Properties predicted by machine learning for materials that may not exist (not simulated directly):

At the ML-DFT (r2SCAN) level, NbPd6Ag5 [Cmmm] shows a solar absorptance of an opaque sample of 36 %.

At the ML-DFT (r2SCAN) level, intermetallic LaZnHf [Cmcm] shows a density of states at the Fermi energy of 0.9 per eV per atom.

According to ML-r2SCAN shifted to the HSE06 gap, La11Ta3O24 (lanthanum tantalum oxide) [P1] has a refractive index n (λ = 589 nm) of 2.1.

At the ML-r2SCAN+U level, Mn6MoW2O18 [P42/mnm] shows a F_vib including zero-point energy at 100 K of 68 meV per atom.